Surrogate-model predictions:

ML-r²SCAN predicts that EuBa₄CuO₄(SiO₃)₂ [I4̄2m, #121] has a universal elastic anisotropy index of 0.160.

ML-r2SCAN+rVV10 gives Sc₅Nb₅As₁₈ [C2/m, #12] a universal elastic anisotropy index of 0.214.

ML-r²SCAN gives AgSc(CrO₄)₂ [R3̄, #148] a universal elastic anisotropy index of 0.98.

ML-r²SCAN predicts that HfAl₆P₄ [P6̄m2, #187] has a universal elastic anisotropy index of 0.41.

ML-r²SCAN gives PaAu₅As [P4/mmm, #123] a universal elastic anisotropy index of 0.96.

ML-r2SCAN+rVV10 gives Ga₄SnSb₂S [I4̄2m, #121] a universal elastic anisotropy index of 0.56.

ML-r²SCAN gives Ba₃Pt [Cmmm, #65] a universal elastic anisotropy index of 1.07.

ML-r²SCAN gives CuZnV₂O₇ [C2, #5] a universal elastic anisotropy index of 1.57.

ML-r²SCAN predicts that TmRu₂P₂ [I4/mmm, #139] has a universal elastic anisotropy index of 0.236.

ML-r2SCAN+rVV10 predicts that C₄H₇BrClNS₂ [Cc, #9] has a universal elastic anisotropy index of 1.43.

ML-r²SCAN predicts that Ba12Mg7ZnAg8P16 [P31m] has a universal elastic anisotropy index of 0.133.

ML-r²SCAN gives Ca₂GaCu₅GeRh₇ [I4̄m2, #119] a universal elastic anisotropy index of 0.60.